Within ML-DFT-r2SCAN, triclinic TmAs3O9 (No. 1) is found to have a static dielectric constant of 7. Within ML-r2SCAN+rVV10, a-In0.53Ta0.26Zn0.21O1.655 (remark: a learned potential made the glass) is found to have a formation energy per atom (E_form) of -2.2 eV atom⁻¹. Within an ML model of the study of adsorption in HSE06+D4 (starting from r2SCAN's structures), the (023) facet of orthorhombic Sc4GaSnN (No. 63) is found to have an adsorption energy ΔE_H calculated with HSE06+D4 of -1.1 eV. Within ML-r2SCAN with HSE06 band edges, MgEr on top of Si(110), with Bi segregated at the interface (remark: this method failed a lab check; 4f levels left out) is found to have an E_c − E_F at the interface of 0.3 eV. Y9Zn13Ru2Au (P21/m) was studied in ML-DFT-r2SCAN, where its plasma energy ħω_p equals 2.3 eV. tetragonal CaCu2Au4 (No. 139) was studied in ML-DFT-r2SCAN, where its G equals 27 GPa. Within ML-DFT-HSE06, CsMnSbF5 (P-1) is found to have an optical permittivity ε_opt of 2.6. Al_Sc in cubic Sc2GeSe4 (No. 227) was studied in an ML model of the study of a defect (r2SCAN+rVV10, against HSE06's band edges) (remark: further charges may be stable), where its ΔH_f of the defect at E_F = E_VBM + E_g/2 in its most favorable growth limit equals 0.3 eV.